Estimated by a model fitted to DFT

| compound | method | remark | work of separation [J/m²] |
|---|---|---|---|
| tetragonal V3B2 (201)/cubic YP (100) interface | surrogate r2SCAN+rVV10 | - | 2.2 |
| Rh (001) on a RuSi (110) substrate | surrogate r2SCAN+rVV10 | this method has passed no lab check, and failed one on pairs that react | 4.52 |
| hexagonal MnSb (10-10)/cubic Gd2Ti2O7 (110) interface | surrogate r2SCAN+rVV10 | this method failed a lab check: work of separation | 0.56 |
| TaN (10-11) (P-6m2)/cubic AlP (110) interface | surrogate r2SCAN+rVV10 | this method failed a lab check: work of separation | 2.49 |